Estimated by a model fitted to DFT

We ran ML-predicted r2SCAN meta-GGA on Pt interstitial migration in rhombohedral LiTaO3 (q = 0) and found that its migration barrier is 1.24 eV.
When the Ni_Hf–Y_Hf complex in HfSiO4 (space group I41/amd, #141) is calculated with ML-HSE06 hybrid DFT, the binding energy (positive if they attract) (between neutral defects) is 0.55 eV.
We ran ML-estimated HSE06 hybrid DFT on the Be_La–Ti_La complex in hexagonal La2O3 (space group P-3m1, #164) and found that its binding energy (positive if they attract) (Be_La(+2) + Ti_La(+1) → Be_La–Ti_La(+3)) is 0.34 eV.
When Be on Zr's site next to Sc on Zr's site in HfZrO4 (space group Pc) (an ordered alloy) is calculated with surrogate HSE06 hybrid DFT, the binding energy (positive if they attract) (Be_Zr(-2) + Sc_Zr(-1) → Be_Zr–Sc_Zr(-3)) is -0.16 eV.
We ran surrogate HSE06 hybrid DFT on the Ca_Ge–P_Ge complex in diamond-cubic Ge and found that its binding energy (positive if they attract) (Ca_Ge(-2) + P_Ge(+1) → Ca_Ge–P_Ge(-1)) is 1.21 eV.
When the C_Sn–Vac_Sn complex in tetragonal rutile SnO2 is calculated with estimated HSE06 hybrid DFT (remark: shallow levels aren't counted), the transition level above valence band (+2/+1) is 0.41 eV.
We ran estimated HSE06 hybrid DFT on the Ca_Al–Ga_Al complex in theta-Al2O3 and found that its binding energy (positive if they attract) (between neutral defects) is 0.03 eV.
When S on P's site next to Sn on Ga's site in zinc-blende GaP (space group F-43m) is calculated with ML-predicted HSE06 hybrid DFT, the binding energy (positive if they attract) (S_P(+1) + Sn_Ga(+1) → S_P–Sn_Ga(+2)) is -0.58 eV.
We ran ML-HSE06 hybrid DFT on the Li_Ga–Te_As complex in zinc-blende GaAs and found that its binding energy (positive if they attract) (Li_Ga(-1) + Te_As(+1) → Li_Ga–Te_As(0)) is 0.77 eV.
When the Ca_In–Si_P complex in zinc-blende InP (space group F-43m, #216) is calculated with ML-estimated HSE06 hybrid DFT (remark: shallow levels aren't counted), the transition level above valence band (-1/-2) is 0.54 eV.
When Hf on Ga's site next to Li on Ga's site in wurtzite GaN (space group P63mc) is calculated with surrogate HSE06 hybrid DFT, the binding energy (positive if they attract) (between neutral defects) is 3.36 eV.
We ran ML-predicted r2SCAN meta-GGA on Au interstitial migration in zinc-blende BN (q = +1) and found that its migration barrier is 0.95 eV.
We ran surrogate HSE06 hybrid DFT on an O vacancy defect complexed with an interstitial vanadium atom in baddeleyite-type HfO2 and found that its binding energy (positive if they attract) (between neutral defects) is 1.31 eV.
We ran ML-estimated HSE06 hybrid DFT on Ti interstitial migration in wurtzite AlN (q = +4) and found that its migration barrier is 2.1 eV.
When Vac_Si-mediated O_Si diffusion in 3C-SiC (q = -2) is calculated with ML-estimated r2SCAN meta-GGA, the migration barrier is 5.77 eV.
We ran ML-estimated HSE06 hybrid DFT on interstitial Cr next to interstitial Mn in rutile GeO2 (space group P42/mnm) (remark: shallow levels aren't counted) and found that its transition level above valence band (+3/+2) is 2.12 eV.
When the Cr_i–Mn_i complex in monoclinic ZrO2 is calculated with ML-predicted HSE06 hybrid DFT, the binding energy (positive if they attract) (Cr_i(+3) + Mn_i(+3) → Cr_i–Mn_i(+6)) is -1.25 eV.
We ran ML-HSE06 hybrid DFT on the Cu_i–O_i complex in diamond (C) and found that its binding energy (positive if they attract) (Fermi level at the valence band's top) is 1.04 eV.
We ran surrogate HSE06 hybrid DFT on W interstitial migration in β-Ga2O3 (q = +2) and found that its migration barrier is 1.2 eV.
When Br interstitial migration in bixbyite In2O3 (q = +3) is calculated with estimated r2SCAN meta-GGA, the migration barrier is 1.44 eV.
We ran ML-estimated HSE06 hybrid DFT on the Nb_Sc–Sc_O complex in cubic Sc2O3 (space group Ia-3, #206) (remark: shallow levels aren't counted) and found that its transition level above valence band (+2/+1) is 3.49 eV.
When N interstitial migration in zinc-blende AlAs (q = -3) is calculated with ML-estimated r2SCAN meta-GGA, the migration barrier is 1.77 eV.
When F on Si's site next to interstitial vanadium (V, which isn't a vacancy) in diamond cubic Si (space group Fd-3m) is calculated with ML-predicted HSE06 hybrid DFT, the binding energy (positive if they attract) (F_Si(-1) + vanadium_i(0) → F_Si–vanadium_i(-1)) is 2.36 eV.
When the Be_Si–Co_i complex in Si2N2O (space group Cmc21, #36) is calculated with ML-predicted HSE06 hybrid DFT, the binding energy (positive if they attract) (Be_Si(-1) + Co_i(+2) → Be_Si–Co_i(+1)) is 3.06 eV.
We ran ML-estimated HSE06 hybrid DFT on the B_Ti–Sr_Ti complex in anatase (TiO2) and found that its binding energy (positive if they attract) (B_Ti(-1) + Sr_Ti(-2) → B_Ti–Sr_Ti(-3)) is 0.53 eV.
When the Ga_Al–Mo_Al complex in rhombohedral perovskite LaAlO3 is calculated with ML-predicted HSE06 hybrid DFT, the binding energy (positive if they attract) (Ga_Al(0) + Mo_Al(+2) → Ga_Al–Mo_Al(+2)) is 0.05 eV.
When B interstitial migration in orthorhombic YF3 (q = +1) is calculated with ML-r2SCAN meta-GGA, the migration barrier is 0.89 eV.
We ran ML-predicted HSE06 hybrid DFT on the N_O–Sr_Si complex in α-quartz SiO2 and found that its binding energy (positive if they attract) (N_O(0) + Sr_Si(-2) → N_O–Sr_Si(-2)) is 0.18 eV.
We ran ML-estimated r2SCAN meta-GGA on the Ag–vacancy pair moving on the N sublattice in rock-salt zirconium nitride (space group Fm-3m) and found that its migration barrier is 3.75 eV.
When B at the Si position complexed with an interstitial vanadium atom in zinc-blende Si0.5Ge0.5 (ordered alloy) is calculated with estimated HSE06 hybrid DFT, the binding energy (positive if they attract) (Fermi level at mid-gap) is 0.66 eV.
When Vac_O-mediated Cl_O diffusion in garnet Y3Al5O12 (q = +3) is calculated with estimated r2SCAN meta-GGA, the migration barrier is 1.91 eV.
We ran ML-predicted r2SCAN meta-GGA on the Cl–vacancy pair moving on the Ir sublattice in iridium (Ir) and found that its migration barrier is 1.86 eV.